formula, symmetry, theory, estimated band gap [eV]
Sr4PCl5, Immm, ML-HSE06, 2.65